Estimates from a network trained on simulations

We ran ML-r2SCAN with HSE06's shift on amorphous Se59Ta32B9 oxide (remark: a learned potential made the glass; this method failed a lab check) and found that its estimated E_Tauc is 4.35 eV. When YAg4Sn3Te8 [R-3m] is calculated with ML-r²SCAN, the bulk modulus is 53 GPa. We ran ML-r²SCAN on a film of PtGe on AlSb (001) and found that its interfacial energy is 0.04 J/m2. We ran ML-r²SCAN on tetragonal ScSbO4(103) [I41md] and found that its ionization potential (IP) is 7.49 eV. We ran ML-r²SCAN on a film of Sc3RuC4 on Si (111) and found that its interfacial energy is 0.26 J/m2. We ran ML-r2SCAN+rVV10 with HSE06 band edges on a Co substitutional on Sr (Co_{Sr}) in monoclinic SrSn3S4 [Pm] (growth conditions most conducive to defect formation) (remark: further charges may be stable) and found that its formation energy for EF in the middle of the band gap is 1.23 eV. When tetragonal MgCd4Te5 [I-4m2] is calculated with ML-r²SCAN, the bulk modulus is 39.5 GPa. We ran ML-r2SCAN+rVV10 on Na2Sc2USe6 [C2/m] and found that its hole effective mass is 9.2 m₀.